All results below come from a machine-learned surrogate that estimates what the named method would give; none is a calculation or measurement. Some random noise has been added.

Modelling a single Co interstitial at the buried interface of YH2 (relaxed from COD 9009050)-covered Si(001) (remark: an idealized interface) with ML-estimated r2SCAN, one finds that the segregation energy (minimum dopant energy over interface sites minus its energy within the semiconductor) is about -1.4 eV.
[ML-estimated HSE06] The binding energy (energy released when two neutral defects form a neutral pair) for the Sc_i defect immediately neighbouring an extra Pt atom between lattice sites in hafnon, HfSiO4 is about 2.1 eV.
Based on ML-estimated r2SCAN, the interface segregation energy for a substitutional Be atom at an interface site in the TaGe2/Si(001) stack (remark: an idealized interface) is estimated at -1.8 eV.
Estimated interface segregation energy for S at an interstitial site at the interface between Zr5Si3 and Si(111) (remark: an idealized interface) (ML-estimated r2SCAN): -5.4 eV.
Result for the Ti(0001)/Bi2O3(-101) (bismite structure) stack with B at 0.87 monolayer coverage between the layers (remark: this method failed a lab check: a work of adhesion's change between two substrates), ML-estimated r2SCAN+rVV10 level, relaxed separation work: 3.3 J/m².
Within the ML-estimated HSE06 approximation, the binding energy (separated minus paired, all defects neutral) for the first-neighbour pair formed by one Cu atom in an interstitial position and substitutional Re on the Ge site in SiGe takes the value 1.8 eV.
The segregation energy per atom (most stable interface position minus a position inside the semiconductor) for the Al-on-Si substitution at an interface site in the Pt/SiGe(110) stack (remark: an idealized interface), according to ML-estimated r2SCAN, is about -1.0 eV.
The dopant segregation energy (positive if the dopant prefers the semiconductor interior to every interface site) obtained with ML-estimated r2SCAN for ScNi2Ga (relaxed from COD 1523490) on Si(001) with S occupying one Si site at the interface (remark: an idealized interface) is about -2.6 eV.
The ML-estimated HSE06 data give the pair binding strength (energy by which the neutral pair lies below its separate neutral constituents) for the nearest-neighbour pair of the S interstitial and an interstitial Pd atom in GaAs (F-43m) as about 1.0 eV.
Next is a vacancy on the O sublattice in the first coordination shell of the Fe-on-Ge substitution in quartz-type GeO2, where ML-estimated HSE06 puts the pair binding energy (energy of the isolated neutral defects minus that of the neutral pair) at about 2.3 eV.
We report the ML-estimated r2SCAN relaxed separation energy per unit area for K(110) deposited over H at a coverage of 1.17 ML on rock salt-type TiC(110) (remark: not checked against measurements) as 0.9 J/m2.
The ML-estimated HSE06 data give the total complex binding energy (summed formation energies of the neutral constituents minus that of the neutral cluster) for the vacancy-centred Mg2SV cluster in silicon as 6.63 eV.
Here the relaxed separation energy per unit area for N-ended tungsten carbide-type TaN(0001) coated with Cu(001), with 6.7 atoms of B per square nanometre at the boundary (remark: this method has passed no lab check, and failed one on pairs that react) is given by ML-estimated r2SCAN+rVV10 as 2.07 J/m2.
Within ML-estimated r2SCAN, the work of separation (relaxed separated slabs minus the joined interface, per unit area, with the impurity on its preferred side) for In(101) on Nb-ended 211 MAX-type Nb2AlC(0001) with Cr impurities at 1.3e15 cm⁻² where the two meet (remark: not checked against measurements) comes to 2.7 J/m2.
The ML-estimated HSE06 result for the pair binding energy of a complex of Sb on a host lattice site and N occupying one Ge site at nearest-neighbour separation in Ge (remark: all defects neutral) is 1.2 eV.
